KMnO2 (space group C2/m) | ML-r2SCAN+U | splitting between the lowest CB and the next like-spin CB 0.78 eV
Ag3InHfO5 (space group P2/c) | ML-DFT (r2SCAN) | C11 175 GPa
In2Ag5Sb3Pd2Au3 (space group Amm2) | ML-DFT (r2SCAN) | reflectance at a wavelength of 650 nm 65.6 %
AgB4Pd3Au6 (space group P2/m) | ML-DFT (r2SCAN) | ρ × λ (best axis) 13.3 ×10⁻¹⁶ Ω m²
LaZn3Ge (space group Cmcm) | ML-r2SCAN+rVV10 | mass per unit volume 7.05 g/cc
La4ThSnP (space group Cmcm) | ML-r2SCAN+rVV10 | Debye sound velocity v_D 2.13 km/s
PtSn4Ga (space group I41/amd) | ML-DFT (r2SCAN) | reflectance at a wavelength of 650 nm 71.6 %
HfSnZn2 (space group F-43m) | ML-DFT (r2SCAN) | atomization energy per atom with SOC 3.08 eV atom⁻¹